| crystal | method | remark | hole barrier from the first layer into the second [eV] |
|---|---|---|---|
| interface of In0.125Al0.8125Ga0.0625As0.1875P0.8125 with Al0.875Ga0.125As0.8125P0.1875 grown on Al0.625Ga0.375P(110) | ML-HSE06+SOC | this method failed a lab check | -0.35 |
| interface of Si0.9375Sn0.0625 with tin grown on Si0.375Ge0.625(001) | ML-HSE06+SOC | this method failed a lab check | -0.75 |
| interface of AlAs0.6875P0.3125 with In0.0625Al0.8125Ga0.125As0.4375P0.5625 grown on GaAs(001) | ML-HSE06+SOC | this method failed a lab check | -0.02 |
| interface of indium arsenide with In0.5625Al0.4375As0.3125Sb0.6875 grown on InAs(001) | ML-HSE06+SOC | this method failed a lab check | -0.40 |
| interface of In0.375Ga0.625As with Hg0.0625Zn0.8125Cd0.125Te grown on GaSb(001) | ML-HSE06+SOC | this method failed a lab check | 0.22 |
| interface of germanium with Si0.5Ge0.5 grown on GaAs0.6875P0.3125(001) | ML-HSE06+SOC | this method failed a lab check | 0.48 |
| interface of In0.5Ga0.5As0.875Sb0.125 with In0.1875Ga0.8125As0.75Sb0.25 grown on GaAs(001) | ML-HSE06+SOC | this method failed a lab check | -0.06 |
| interface of zinc oxide with In0.25Al0.5Ga0.25N grown on In0.375Al0.625N(10−10) | ML-HSE06+SOC | this method failed a lab check | 0.13 |
| GaAs0.3125Sb0.6875/InAs0.375Sb0.625 on Al0.75Ga0.25Sb(001) | ML-HSE06+SOC | this method failed a lab check | -0.02 |
| In0.6875Al0.3125As0.75Sb0.25/In0.75Al0.25As on GaSb(001) | ML-HSE06+SOC | this method failed a lab check | 0.15 |
| interface of In0.1875Al0.125Ga0.6875As with Si0.5Ge0.5 grown on In0.625Al0.375As(001) | ML-HSE06+SOC | this method failed a lab check | -0.30 |
| Si0.03125Ge0.96875/Hg0.5625Zn0.3125Cd0.125S on Ge(110) | ML-HSE06+SOC | this method failed a lab check | 1.33 |
| interface of In0.6875Ga0.3125As with zinc telluride grown on In0.1875Al0.5625Ga0.25As(110) | ML-HSE06+SOC | this method failed a lab check | -0.03 |
| MgS0.4375Te0.5625/In0.25Ga0.75As on InAs(001) | ML-HSE06+SOC | this method failed a lab check | -1.11 |
| interface of Si0.6875Ge0.3125 with Si0.9375Sn0.0625 grown on Si0.75Ge0.25(001) | ML-HSE06+SOC | this method failed a lab check | 0.07 |
| interface of Hg0.0625Zn0.9375S0.1875Se0.8125 with Zn0.5625Cd0.4375S0.6875Se0.3125 grown on Ge(110) | ML-HSE06+SOC | this method failed a lab check | 0.33 |